ML-r²SCAN+rVV10 predicts that monoclinic BeCa5Sb2As4 (P21) (T = 300 K) has a lattice contribution to thermal conductivity in the isotopically pure limit of 1.8 W/(m·K).
ML-r²SCAN+rVV10 predicts that triclinic Tm5H10I3Cl2O10 (P-1) (T = 300 K) has a lattice contribution to thermal conductivity in the isotopically pure limit of 2.0 W/(m·K).
ML-r²SCAN+U predicts that monoclinic VK3Cl6 (P21/c) (T = 300 K) has a lattice contribution to thermal conductivity in the isotopically pure limit of 0.5 W/(m·K).
ML-r²SCAN+rVV10 gives orthorhombic ordered MgTe0.25S0.75 (Ima2) (T = 300 K) a lattice contribution to thermal conductivity in the isotopically pure limit of 9 W/(m·K).
ML-r²SCAN gives AgLiGeAlTe4 (I-4) a κL (avg., isotopically pure, 300 K, r2SCAN-BTE) of 1.3 W/(m·K).
ML-r²SCAN+rVV10 gives monoclinic HfNdCl3 (C2/m) a κL (avg., isotopically pure, 300 K, r2SCAN-BTE) of 5 W/(m·K).
ML-r²SCAN gives ZnSiN2 (Cc) (temperature: 300) a κL (avg., isotopically pure, 300 K, r2SCAN-BTE) of 49 W/(m·K).
ML-r²SCAN gives orthorhombic Pd2B2O5 (Pmma) (T = 300 K) a lattice contribution to thermal conductivity in the isotopically pure limit of 27 W/(m·K).
ML-r²SCAN gives rhombohedral GaCuF6 (R-3) (T = 300 K) a lattice contribution to thermal conductivity in the isotopically pure limit of 14 W/(m·K).
ML-r²SCAN+rVV10 predicts that monoclinic Al2S2Se (Cc) (temperature: 300) has a κL (avg., isotopically pure, 300 K, r2SCAN-BTE) of 7 W/(m·K).
ML-r²SCAN+rVV10 gives triclinic IrO3F (P-1) (T = 300 K) a lattice contribution to thermal conductivity in the isotopically pure limit of 9 W/(m·K).
ML-r²SCAN+rVV10 predicts that Cd2AlAsS2 (Pmn21) (at 300 K) has a lattice contribution to thermal conductivity in the isotopically pure limit of 6 W/(m·K).
ML-r²SCAN gives BaAcGaTiO6 (F-43m) (at 300 K) a lattice contribution to thermal conductivity in the isotopically pure limit of 5 W/(m·K).
ML-r²SCAN gives tetragonal TaBiO4 (I41/a) (T = 300 K) a lattice contribution to thermal conductivity in the isotopically pure limit of 1.7 W/(m·K).
ML-r²SCAN gives tetragonal Sc2VO8N (I-4m2) (T = 300 K) a lattice contribution to thermal conductivity in the isotopically pure limit of 3.1 W/(m·K).
ML-r²SCAN gives triclinic VGaO4 (P-1) a κL (avg., isotopically pure, 300 K, r2SCAN-BTE) of 4 W/(m·K).
ML-r²SCAN+U gives triclinic CaFeC2O6 (P-1) (T = 300 K) a lattice contribution to thermal conductivity in the isotopically pure limit of 4 W/(m·K).
ML-r²SCAN+rVV10 predicts that triclinic Ba4SiGeTe4As4 (P-1) (temperature: 300) has a κL (avg., isotopically pure, 300 K, r2SCAN-BTE) of 0.6 W/(m·K).
ML-r²SCAN predicts that orthorhombic InCuSeS (I212121) (T = 300 K) has a lattice contribution to thermal conductivity in the isotopically pure limit of 6 W/(m·K).
ML-r²SCAN+rVV10 predicts that NaAgFe2S4 (I-4) has a κL (avg., isotopically pure, 300 K, r2SCAN-BTE) of 1.2 W/(m·K).
ML-r²SCAN predicts that Y3IrO7 (P21/m) (at 300 K) has a lattice contribution to thermal conductivity in the isotopically pure limit of 3 W/(m·K).
ML-r²SCAN predicts that Dy5Si2BO13 (Pm) has a κL (avg., isotopically pure, 300 K, r2SCAN-BTE) of 2.1 W/(m·K).
ML-r²SCAN gives tetragonal ZnGeTeO6 (P42nm) (temperature: 300) a κL (avg., isotopically pure, 300 K, r2SCAN-BTE) of 16 W/(m·K).
ML-r²SCAN+rVV10 gives monoclinic Sr2GeAs2 (P21/c) (T = 300 K) a lattice contribution to thermal conductivity in the isotopically pure limit of 2.8 W/(m·K).
ML-r²SCAN predicts that orthorhombic Zn3CuO4 (Pmn21) (T = 300 K) has a lattice contribution to thermal conductivity in the isotopically pure limit of 13 W/(m·K).
ML-r²SCAN predicts that GaNaGe2O6 clinopyroxene has a κL (avg., isotopically pure, 300 K, r2SCAN-BTE) of 4 W/(m·K).
ML-r²SCAN gives monoclinic CaCu2O3 (C2/c) (temperature: 300) a κL (avg., isotopically pure, 300 K, r2SCAN-BTE) of 7 W/(m·K).
ML-r²SCAN gives rhombohedral Ca2Ge3O8 (R-3m) (temperature: 300) a κL (avg., isotopically pure, 300 K, r2SCAN-BTE) of 13 W/(m·K).
ML-r²SCAN gives monoclinic Sr3CaV2SiAgO14 (P2/m) (T = 300 K) a lattice contribution to thermal conductivity in the isotopically pure limit of 1.5 W/(m·K).
ML-r²SCAN predicts that trigonal GaMg3O3N (P3m1) (temperature: 300) has a κL (avg., isotopically pure, 300 K, r2SCAN-BTE) of 58 W/(m·K).
ML-r²SCAN predicts that Al3VO6 (C2) (at 300 K) has a lattice contribution to thermal conductivity in the isotopically pure limit of 16 W/(m·K).
ML-r²SCAN predicts that monoclinic MgLi2SiTe3Se (Pc) has a κL (avg., isotopically pure, 300 K, r2SCAN-BTE) of 3 W/(m·K).